Q: What does ML-r2SCAN+rVV10 and HSE06 give for cobalt(II) fluorosulfate [P-1]?
A: The electronic contribution to the dielectric constant is 2.34.

Q: What does ML-r2SCAN give for Ba35Sr5Mn32Al8 [P4/mmm]?
A: The formation energy is 0.02 eV atom⁻¹.

Task: estimate the ML-r2SCAN result for a (10-10) slab of titanium manganese silicide (Ti31Mn2Si25) [P-6m2].
Answer: fluorine adsorption energy calculated with the r²SCAN functional -2.51 eV

Q: What does ML-r2SCAN give for Y14.3Al14.3Si11.1O51.3N9.1 glass (remark: a learned potential made the glass)?
A: The static dielectric constant is 11.5.

Q: What does ML-r2SCAN+rVV10 give for Rb2LiAlBi2 intermetallic [R-3m] (temperature: 300)?
A: The isotropic average of the lattice thermal conductivity tensor at 300 K without isotopic disorder (phonon Boltzmann equation, r2SCAN meta-GGA) is 1.62 W m-1 K-1.

Task: estimate the ML-r2SCAN result for Sc8In14CuRu2 [P4/mmm].
Answer: shear elastic modulus 43.6 GPa

Task: estimate the ML model of the study of a defect (r2SCAN+rVV10, against HSE06's band edges, with one trapped carrier's self-interaction removed) result for Ag on Mg's site in Mg2TeSe [R3m] (remark: further charges may be stable).
Answer: ΔH_f of the defect at E_F = E_VBM + E_g/2 in its most favorable growth limit 0.52 eV

Task: estimate the ML-r2SCAN result for Ca4Mg2Zr9O24 [Fdd2].
Answer: hole mass 6.4 m_e